Formula	Space group	Case	Method	Remark	Result
KCuHfSe$_2$S	Cmcm, no. 63	$\mathrm{Co_{Cu}}$	ML-r2SCAN with HSE06 band edges	further charges may be stable	transition level ε(0/1-) measured from the VBM 1.29 eV
double-layer ReSeS	-	-	ML-r2SCAN+rVV10	this method failed a lab check	separation energy per unit area 0.333 J m⁻²
intermetallic CaIr$_2$Zr$_2$(0 0 1) surface	I4/mmm, no. 139	-	ML-DFT-r2SCAN	-	surface energy 1.27 J m⁻²
Pb(001) deposited on C(111) (diamond structure)	-	-	ML-r2SCAN+rVV10 with HSE06 band edges	-	n-type Schottky barrier height 3.78 eV